Machine-learning estimates for possibly hypothetical materials (not calculations)

Crystal	Space group	Theory	Effective mass of electrons [mₑ]
C$_6$H$_6$ClNO$_2$S	Cc, no. 9	ML-r²SCAN+rVV10	6